compound	symmetry	case	method	surface energy [J/m2]
tetragonal AgPS₄Zn	I4̄	(100) facet	ML-r²SCAN+rVV10	0.5
trigonal Al₂BeC₂	P3m1	(101̄2) facet	ML-r2SCAN meta-GGA	1.9
ScAg16Ga7B8O32	P1	(100) surface	ML-r2SCAN meta-GGA	0.7
monoclinic BeCu₂HgSeTe₃	Cm	(101̄) facet	ML-r²SCAN+rVV10	0.5
triclinic AlSbO₄·H₂O	P1̄	(011̄) facet	ML-r²SCAN+rVV10	1.0
tetragonal CuInMg₂Te₄	I4̄2m	(110) facet	ML-r²SCAN+rVV10	0.5
tetragonal Ba₂CoO₄	I4/mmm	(101) facet	ML-r2SCAN meta-GGA	0.7
orthorhombic CGa₃MnSi₆	Cmmm	(010) facet	ML-DFT (PBEsol)	1.1
orthorhombic AgKNpS₃	Cmcm	(001) facet	ML-r²SCAN+rVV10	0.6
trigonal N₁₆Sc₇V₈	P3̄m1	(202̄1) facet	ML-r2SCAN meta-GGA	2.0
orthorhombic Al₅Hf₂Pd	Pbam	(010) facet	ML-r2SCAN meta-GGA	1.8
hexagonal GePd₂Sr	P6₃/mmc	(112̄0) facet	ML-r2SCAN meta-GGA	1.0
tetragonal Ge₇IrTi₄	I4̄m2	(112) facet	ML-DFT-LDA	1.6
hexagonal LaNi₃Pt₂	P6/mmm	(213̄1) facet	ML-r2SCAN meta-GGA	1.8
monoclinic GeMnO₃	P2₁/c	(011) facet	ML-r²SCAN+U	0.9
Er2MgGe2	P4/mbm	(110) surface	ML-r2SCAN meta-GGA	1.5